These calculated values have been blurred a little, so none is exact

Within approximate r2SCAN, C atom at an interstitial site in the 0 charge state in WS2 (bulk 2H) is found to have a hopping barrier for long-range diffusion (within the (0 0 1) plane) of 2.79 eV.
Within approximate r2SCAN, interstitial Mn [+2] in monoclinic HfO2 (unpaired electrons: 3) (remark: If the spin changes on the way, to 5 unpaired electrons, the barrier in r2SCAN could be as low as 2.97 eV; If the spin changes on the way, to 5 unpaired electrons, the barrier in HSE06 could be as low as 2.69 eV) is found to have a hopping barrier for long-range diffusion (along [1 0 1]) of 3.39 eV.
Within approximate r2SCAN, vacancy-assisted Cd on Ca sites (with V_Ca) in the -2 charge state in CaF2 (fluorite-type) is found to have a hopping barrier for long-range diffusion (in all three dimensions) of 2.8 eV.
Within approximate r2SCAN, W hopping via vacancies in ZrN (Fm-3m) (rock-salt, on Zr's site, paired with a vacancy of Zr) (remark: The lowest form has the vacancy as far from the guest as the definition allows, so they may repel, and be kept together only by the definition) is found to have a migration energy (in all three dimensions) of 4.29 eV.